| crystal | symmetry | system | theory | result |
|---|---|---|---|---|
| Al8SiO14 | I-4 | - | ML-r2SCAN+rVV10 | hole mass 8 m_e |
| NaTlCa2Cl6 | R3 | - | ML-HSE06 with spin-orbit coupling where it matters, averaged at 300 K, over all directions | mean hole mass in HSE06 5 mₑ |
| CaZr2MnF12 | Imm2 | - | ML-r2SCAN+U | hole mass 33 m_e |
| Rb3Fe2Ni4O11 | C2/c | - | ML-r2SCAN+U | hole mass 5 m_e |
| AuZrF6 | P-1 | - | ML-r2SCAN+rVV10 | hole mass 25 m_e |
| CsRb2Cu3P3S12 | I4/mcm | - | ML-r2SCAN+rVV10 | hole mass 6 m_e |
| MgSnTeO6 | P-31c | - | ML-r2SCAN+U | hole mass 5 m_e |
| CsRb2K(TeO3)2 | P321 | - | ML-r2SCAN meta-GGA | hole mass 5 m_e |
| CaCe2Se2F4 | I4/mmm | - | ML-r2SCAN meta-GGA | hole mass 4 m_e |
| AgBeInTe3 | C2221 | carriers: holes | ML-HSE06 with spin-orbit coupling where it matters, averaged at 300 K, over all directions | mean hole mass in HSE06 0.4 mₑ |
| C14H18NaO | I4/m | - | ML-r2SCAN+rVV10 | hole mass 10 m_e |
| KGaSbH | Amm2 | - | ML-r2SCAN meta-GGA | hole mass 0.4 m_e |
| Cu3AuIn4Te8 | Cm | - | ML-r2SCAN meta-GGA | hole mass 0.5 m_e |
| C16H15NaClN3 | P-1 | - | ML-r2SCAN+rVV10 | hole mass 10 m_e |
| BaGa12O19 | P63/mmc | - | ML-r2SCAN meta-GGA | hole mass 3.1 m_e |
| MgPdF6 | P-31c | - | ML-r2SCAN meta-GGA | hole mass 7 m_e |
| Ba5Ge2N6 | C2/c | - | ML-r2SCAN meta-GGA | hole mass 3.1 m_e |
| C23H27ClSb4 | P1 | - | ML-r2SCAN+rVV10 | hole mass 7 m_e |
| Nd2O2S | P-3m1 | - | ML-r2SCAN meta-GGA | hole mass 1.2 m_e |
| Au3SiP7 | P21/m | - | ML-r2SCAN meta-GGA | hole mass 0.4 m_e |
| Rb2Ag3Cl5 | C2/m | - | ML-r2SCAN+rVV10 | hole mass 2.0 m_e |
| Rb2Bi2O(BO3)2 | P321 | - | ML-r2SCAN meta-GGA | hole mass 2.9 m_e |
| LiScS2 | P63mc | - | ML-r2SCAN+rVV10 | hole mass 0.8 m_e |
| Pt(AsO4)(OH) | P-1 | - | ML-r2SCAN meta-GGA | hole mass 2.6 m_e |